Rough figures, taken from calculations and perturbed at random.

Entry for a carbon atom occupying an oxygen lattice site complexed with an yttrium atom occupying a hafnium lattice site in HfZrO4 (Pc, ordered alloy): approximate HSE06 hybrid DFT (1+/1−) charge transition level below the CBM = 1.8 eV.
Here the (0/2−) charge transition level below the CBM for a boron atom occupying a silicon lattice site complexed with a fluorine atom occupying an oxygen lattice site in sinoite (Si2N2O) (remark: B_Si–F_O(-2) is lower with its parts further apart; the host may rearrange around B_Si–F_O(-2)) is given by approximate HSE06 hybrid DFT as 1.11 eV.
The approximate HSE06 hybrid DFT (2+/1+) charge transition level below the CBM for a titanium atom occupying a zirconium lattice site in monoclinic ZrO2 (remark: the host may rearrange around Ti_Zr(+2)) is about 4.8 eV.
Property: (0/1−) charge transition level below the CBM; system: a boron atom occupying a silicon lattice site complexed with an interstitial hydrogen atom in 4H-SiC; approximate HSE06 hybrid DFT value: about -0.17 eV.
Here the (1+/0) charge transition level below the CBM for a beryllium atom occupying an aluminum lattice site complexed with the aluminum vacancy in wurtzite AlN (remark: Be_Al–v_Al(+1) can rearrange into a lower defect; the host may rearrange around Be_Al–v_Al(+1); Be_Al–v_Al can rearrange into a lower defect) is given by approximate HSE06 hybrid DFT as about 4.2 eV.
The approximate HSE06 hybrid DFT data give the (3−/4−) charge transition level below the CBM for a magnesium atom occupying a silicon lattice site complexed with the silicon vacancy in 4H-SiC (P6_3mc) (remark: Mg_Si–v_Si(-3) can rearrange into a lower defect; Mg_Si–v_Si(-4) may not be converged; Mg_Si–v_Si can rearrange into a lower defect) as 0.24 eV.
The predicted (0/1−) charge transition level below the CBM for an aluminum atom occupying a silicon lattice site complexed with a hafnium atom occupying a silicon lattice site in α-quartz SiO2 (P3_221), using approximate HSE06 hybrid DFT, is about 5.75 eV.
Note on a nitrogen atom occupying an oxygen lattice site complexed with a strontium atom occupying a hafnium lattice site in HfO2 (Pca2_1): (0/1−) charge transition level below the CBM with approximate HSE06 hybrid DFT is 4.01 eV.
Approximate HSE06 hybrid DFT predicts the (0/1−) charge transition level below the CBM for the selenium vacancy in 2H-WSe2 (P6_3/mmc) to be about 0.51 eV.
